junction between AlAsP (P content 81.25%) and InGaP (In content 37.5%), coherently strained to (001)-oriented AlAs0.25Sb0.75 by ML-HSE06+SOC (remark: this method failed a lab check) -> conduction band offset Ec(In0.375Ga0.625P) − Ec(AlAs0.1875P0.8125) 0.1 eV
junction between InGaAs (In content 75%) and InAlAs (In content 93.75%), coherently strained to (001)-oriented InP by ML-HSE06+SOC (remark: this method failed a lab check) -> conduction band offset Ec(In0.9375Al0.0625As) − Ec(In0.75Ga0.25As) 0.0 eV
junction between GaPSb (Sb content 43.75%) and In0.875Al0.125As0.1875P0.8125, coherently strained to (001)-oriented InAs by ML-HSE06+SOC (remark: this method failed a lab check) -> conduction band offset Ec(In0.875Al0.125As0.1875P0.8125) − Ec(GaP0.5625Sb0.4375) -0.1 eV
ZnTe/Cd0.1875Mg0.8125Se0.9375Te0.0625 on InP(110) by ML-HSE06+SOC (remark: this method failed a lab check) -> conduction band offset Ec(Cd0.1875Mg0.8125Se0.9375Te0.0625) − Ec(ZnTe) -0.7 eV
junction between Ge and SiGe (Ge content 68.75%), coherently strained to (110)-oriented Ge0.9Sn0.1 by ML-HSE06+SOC (remark: this method failed a lab check) -> conduction band offset Ec(Si0.3125Ge0.6875) − Ec(Ge) 0.0 eV
In0.1875Ga0.8125As/In0.0625Al0.375Ga0.5625As on InP(001) by ML-HSE06+SOC (remark: this method failed a lab check) -> conduction band offset Ec(In0.0625Al0.375Ga0.5625As) − Ec(In0.1875Ga0.8125As) 0.4 eV
junction between InGaAs (In content 50%) and Al0.75Ga0.25As0.4375Sb0.5625, coherently strained to (001)-oriented InP by ML-HSE06+SOC (remark: this method failed a lab check) -> conduction band offset Ec(Al0.75Ga0.25As0.4375Sb0.5625) − Ec(In0.5Ga0.5As) 1.0 eV
junction between AlSb and Hg0.0625Cd0.75Mg0.1875Se, coherently strained to (001)-oriented GaSb by ML-HSE06+SOC (remark: this method failed a lab check) -> conduction band offset Ec(Hg0.0625Cd0.75Mg0.1875Se) − Ec(AlSb) -1.2 eV